Surrogate-model predictions

Within surrogate r2SCAN+rVV10, PrOBr (001) (P4/nmm) with a Ti2AlC (0001) (P6_3/mmc) overlayer (remark: this method failed a lab check: work of separation) is found to have a work of interfacial separation of 1 J m⁻².

Within surrogate r2SCAN+rVV10, CaS (100) (Fm-3m) with a CdP2 (100) (Pna2_1) overlayer is found to have a work of interfacial separation of 0.5 J m⁻².

Within surrogate r2SCAN+rVV10, AgCu2PS4 (010) (Pmn2_1) with an YCuS2 (100) (Pnma) overlayer is found to have a work of interfacial separation of 0.7 J m⁻².

Re (0001) (P6_3/mmc) with a V (111) (Im-3m) overlayer was studied in surrogate r2SCAN+rVV10, where its work of interfacial separation equals 5.5 J m⁻².

Within surrogate r2SCAN+rVV10, Au (110) (Fm-3m) with a PtCoO2 (01-12) (R-3m) overlayer is found to have a work of interfacial separation of 1.7 J m⁻².

Within surrogate r2SCAN+rVV10, Ge (100) (Fd-3m) with a ZnAs (010) (Pbca) overlayer is found to have a work of interfacial separation of 1.2 J m⁻².

Pt3Si (11-1) (C2/m) with a Ru (0001) (P6_3/mmc) overlayer was studied in surrogate r2SCAN+rVV10, where its work of interfacial separation equals 4.7 J m⁻².

Within surrogate r2SCAN+rVV10, MoP (0001) (P-6m2) with a Bi (01-12) (R-3m) overlayer is found to have a work of interfacial separation of 3.3 J m⁻².

Within surrogate r2SCAN+rVV10, SiO2 (101) (I-42d) with a TlAgTe (001) (Pnma) overlayer is found to have a work of interfacial separation of 1.8 J m⁻².

ScAl3 (111) (Pm-3m) with a Hf (0001) (P6_3/mmc) overlayer was studied in surrogate r2SCAN+rVV10, where its work of interfacial separation equals 3.3 J m⁻².

Ba (110)/C (0001) (graphite structure) was studied in surrogate r2SCAN+rVV10 (remark: this method failed its lab check), where its work of separation (WoS) equals 0.7 J m⁻².

SbI3 (01-12) (R-3) with an YSi2 (101) (I4_1/amd) overlayer was studied in surrogate r2SCAN+rVV10 (remark: this method failed a lab check: work of separation), where its work of interfacial separation equals 1.5 J m⁻².